These notes report only estimates from a machine-learned model of what the named methods would give, not calculations or measurements. Some random noise has been added.

Estimated binding energy for the F_S substitutional defect directly beside a single O interstitial in MoS2 (P63/mmc) (remark: all defects neutral) (surrogate HSE06): 0.8 eV.
Here the work of separation after relaxation for a layer of Pt(111) on a substrate of LiCl(110) (rock salt structure) with Mg impurities at 4.1e14 cm⁻² sandwiched between them (remark: this method failed a lab check: a work of adhesion's change between two substrates) is given by surrogate r2SCAN+rVV10 as 1.1 J/m2.
Using surrogate r2SCAN, we find that the interfacial dopant segregation energy for a substitutional Be atom located at the SiGe(110)/Ni3B boundary (remark: an idealized interface) is -0.7 eV.
As for a complex of an interstitial Ru atom and an interstitial B atom at nearest-neighbour separation in bulk 2H-WSe2, the defect-pair binding energy (all species neutral, positive for attraction) with surrogate HSE06 comes out at 1.19 eV.
The surrogate r2SCAN+rVV10 relaxed work of separation (impurity left on the energetically preferred surface) for an interface holding Cl at 0.45 monolayer coverage between Ta(110) and Pd2Si(10-11) (Fe2P structure) (remark: this method has passed no lab check, and failed one on pairs that react) is about 0.80 J/m².
The surrogate r2SCAN result for the segregation energy (minimum dopant energy over interface sites minus its energy within the semiconductor) of one Te atom in place of a host Si atom at the boundary between SiGe(110) and a film of C49-TiSi2 (remark: an idealized interface) is about -2.3 eV.
For the nearest-neighbour configuration of Cu at an interstitial site and vanadium on a host lattice site in Si (Fd-3m), surrogate HSE06 gives the binding energy (neutral pair relative to its separate neutral parts, positive if bound) as about 0.8 eV.
For the segregation energy per dopant atom of an interface between Mo and Si(110) containing substitutional C (remark: an idealized interface), surrogate r2SCAN yields -0.7 eV.
For reference, the surrogate r2SCAN+rVV10 relaxed adhesion energy (work per area to split the interface, minimized over which surface keeps the impurity) for Cr(110) in contact with TiSi-ended Ti5Si3(10-11) (Mn5Si3 structure) across an interface containing O at a dose of 9.0e14 cm^-2 (remark: this method has passed no lab check, and failed one on pairs that react) is 2.4 J/m².
Surrogate r2SCAN interface segregation energy (lowest-energy interface site minus semiconductor bulk site) for a single C atom replacing Si located at the Si(001)/VH2 (relaxed from COD 1538936) boundary (remark: an idealized interface): -1.1 eV.
Property: work of separation (relaxed separated slabs minus the joined interface, per unit area, with the impurity on its preferred side); system: the interface between Ru(0001) and HfO2(001) (baddeleyite structure) containing 1.3e15 Mg atoms per square centimetre (remark: this method failed a lab check: a work of adhesion's change between two substrates); surrogate r2SCAN+rVV10 value: about 1.7 J/m².
The energy of segregation (dopant at the optimal interface site minus dopant in the semiconductor) obtained with surrogate r2SCAN for F at an interstitial site at the junction of BaSi6 and Si(001) (remark: an idealized interface) is -2.9 eV.
Using surrogate r2SCAN+rVV10, we find that the work of separation (relaxed, with the impurity staying on whichever surface gives the lower energy) for Cd(0001) bonded to zinc blende-type SiC(110) with O at a dose of 1.1e15 cm^-2 in between (remark: this method failed its lab check) is about 1.8 J/m².
